{"formula": "AuCu2La3", "sg": "P4/mmm", "xc": "ML-r2SCAN meta-GGA", "plasma frequency [eV]": 4.9}
{"formula": "As2Ba12I3Po4Se3", "sg": "R-3m", "xc": "ML-r2SCAN+rVV10", "plasma frequency [eV]": 1.8}
{"formula": "Al3O2I", "sg": "Immm", "xc": "ML-r2SCAN meta-GGA", "plasma frequency [eV]": 2.9}
{"formula": "Al8ScTe7", "sg": "Fmmm", "xc": "ML-r2SCAN meta-GGA", "plasma frequency [eV]": 2.4}
{"formula": "Ag18Al5Ni12Pd12Rh18", "sg": "Immm", "xc": "ML-r2SCAN meta-GGA", "plasma frequency [eV]": 3.4}
{"formula": "Sc2Mg6N", "sg": "P-31m", "xc": "ML-r2SCAN meta-GGA", "plasma frequency [eV]": 3.9}
{"formula": "CuMn3O8", "sg": "R-3m", "xc": "ML-r2SCAN+U+rVV10", "plasma frequency [eV]": 1.0}
{"formula": "Ta2Nb3Ga2Rh9", "sg": "R-3m", "xc": "ML-r2SCAN meta-GGA", "plasma frequency [eV]": 3.4}
{"formula": "AgInPdZr", "sg": "F-43m", "xc": "ML-r2SCAN meta-GGA", "plasma frequency [eV]": 3.9}
{"formula": "Br9H3La13Si3Th4", "sg": "P-4m2", "xc": "ML-r2SCAN+rVV10", "plasma frequency [eV]": 2.1}
{"formula": "Al12Ca2Ti7", "sg": "P-6", "xc": "ML-r2SCAN meta-GGA", "plasma frequency [eV]": 1.8}
{"formula": "CoCr2W8", "sg": "Cmm2", "xc": "ML-r2SCAN meta-GGA", "plasma frequency [eV]": 3.7}